1. AlHf5Ni4 in P4/m: ML-r2SCAN interband part of Im ε(ω) at a photon energy of 3 eV 14.6
2. CdCl5Rb3 in I4/mcm: ML-r2SCAN+U+rVV10 hole effective mass along c 7.1 m₀
3. Cu3GaSr in Imma: ML-r2SCAN daylight transmittance of a 10 nm film 34.2 %
4. Al4Au3Ca2Se in P-4m2: ML-r2SCAN spin-orbit-corrected cohesive energy E_coh 3.92 eV atom⁻¹
5. O8Ti3Zn2 in P4_332, lithium-for-zinc substitution (Li_{Zn}), at the chemical potential limit most favorable to the defect: ML-r2SCAN with HSE06 band edges (remark: further charges may be stable) formation energy (charge +2, Fermi level at VBM) 0.28 eV
6. Ag6MgSr in P4/mmm: ML-r2SCAN interband part of Im ε(ω) at a photon energy of 2 eV 5.08
7. Bi2Ca3O16P4 in C2/c, (001)-oriented surface: ML-r2SCAN energy of occupied surface states above the valence band maximum 0.247 eV
8. IrMg5Zn4 in P4/mmm: ML-r2SCAN spin-orbit-corrected cohesive energy E_coh 2.24 eV atom⁻¹
9. ClCuO2Sr2 in R-3m: ML-r2SCAN phonon free energy at 50 K 41.6 meV atom⁻¹
10. Ca2IrO6Ru in C2/m: ML-r2SCAN valence-band separation Ev1 − Ev2 within the VBM spin channel 0.262 eV
11. NaEuHBrCl in Cm, at 300 K: ML-r2SCAN cutoff frequency for 50% of the phonon heat transport 38.6 1/cm
12. Al3Au32MgPd8 in P4/mmm: ML-r2SCAN ρ0λ along the best axis 11.6 ×10⁻¹⁶ Ω m²